{"formula": "Al19Co5Fe7", "sg": "R-3", "xc": "ML-r2SCAN meta-GGA", "shear modulus [GPa]": 85}
{"formula": "BiCdWNd5", "sg": "Fmmm", "xc": "ML-DFT (PBEsol)", "shear modulus [GPa]": 24}
{"formula": "BeLi2As2Se5", "sg": "P-1", "xc": "ML-r2SCAN+rVV10", "shear modulus [GPa]": 14}
{"formula": "cesium tetrabromothallate", "sg": "P21/c", "xc": "ML-r2SCAN+rVV10", "shear modulus [GPa]": 4.7}
{"formula": "Rb2GeF4", "sg": "Cmcm", "xc": "ML-r2SCAN meta-GGA", "shear modulus [GPa]": 10}
{"formula": "PtLa2Si3", "sg": "Fmmm", "xc": "ML-r2SCAN meta-GGA", "shear modulus [GPa]": 65}
{"formula": "In4Rb3As4", "sg": "Immm", "xc": "ML-r2SCAN+rVV10", "shear modulus [GPa]": 13}
{"formula": "Si3Sb5Te2", "sg": "Pbcn", "xc": "ML-r2SCAN meta-GGA", "shear modulus [GPa]": 13}
{"formula": "NbSn4Cd3Cu8Te8S8", "sg": "Cm", "xc": "ML-r2SCAN+rVV10", "shear modulus [GPa]": 19}
{"formula": "Pb4ZrTiO12", "sg": "Cmmm", "xc": "ML-r2SCAN+rVV10", "shear modulus [GPa]": 68}
{"formula": "VTl2CeCs2Br2Cl10", "sg": "P1", "xc": "ML-r2SCAN+U", "shear modulus [GPa]": 4.9}
{"formula": "glaserite-type V2YK3O8", "xc": "ML-r2SCAN meta-GGA", "shear modulus [GPa]": 26}
{"formula": "Ca3O2I2", "sg": "Pnma", "xc": "ML-r2SCAN+rVV10", "shear modulus [GPa]": 17}
{"formula": "Lu4BZn3", "sg": "Pm-3m", "xc": "ML-r2SCAN meta-GGA", "shear modulus [GPa]": 53}
{"formula": "SrBiO5", "sg": "P-1", "xc": "ML-r2SCAN+U", "shear modulus [GPa]": 24}
{"formula": "Sm2TeMo2O12", "sg": "Pc", "xc": "ML-r2SCAN meta-GGA", "shear modulus [GPa]": 37}
{"formula": "La3GeMoO9", "sg": "Cmce", "xc": "ML-r2SCAN+U", "shear modulus [GPa]": 59}
{"formula": "Sr2MgZn3Sb2As2", "sg": "Cc", "xc": "ML-r2SCAN+rVV10", "shear modulus [GPa]": 31}
{"formula": "tin(II) bromide iodide", "sg": "Pnma", "xc": "ML-r2SCAN+rVV10", "shear modulus [GPa]": 9}
{"formula": "Pd3Pt2", "sg": "I4/mmm", "xc": "ML-r2SCAN meta-GGA", "shear modulus [GPa]": 60}
{"formula": "Zr2Th2Y3CsN8", "sg": "R-3m", "xc": "ML-r2SCAN+rVV10", "shear modulus [GPa]": 89}
{"formula": "RbPoO3H", "sg": "P-1", "xc": "ML-r2SCAN+D4", "shear modulus [GPa]": 12}
{"formula": "AlIn2", "sg": "I4/mcm", "xc": "ML-r2SCAN meta-GGA", "shear modulus [GPa]": 8}
{"formula": "magnesium diselenite", "sg": "Pbcn", "xc": "ML-r2SCAN+U", "shear modulus [GPa]": 38}
{"formula": "RuTiSe", "sg": "P21/c", "xc": "ML-r2SCAN meta-GGA", "shear modulus [GPa]": 62}
{"formula": "BiThAcTe", "sg": "P4/nmm", "xc": "ML-r2SCAN meta-GGA", "shear modulus [GPa]": 27}
{"formula": "CsSeBr5", "sg": "Pnma", "xc": "ML-r2SCAN+rVV10", "shear modulus [GPa]": 5}
{"formula": "Pd2S7", "sg": "R-3", "xc": "ML-r2SCAN+rVV10", "shear modulus [GPa]": 20}
{"formula": "zirconium(II) oxide", "sg": "Pm-3m", "xc": "ML-r2SCAN meta-GGA", "shear modulus [GPa]": 68}
{"formula": "Sr4Se3", "sg": "Pm-3m", "xc": "ML-r2SCAN meta-GGA", "shear modulus [GPa]": 22}
{"formula": "Mg6PdBa2Si4", "sg": "R-3m", "xc": "ML-r2SCAN meta-GGA", "shear modulus [GPa]": 35}
{"formula": "ErTi2Ga4", "sg": "I4/mmm", "xc": "ML-r2SCAN meta-GGA", "shear modulus [GPa]": 66}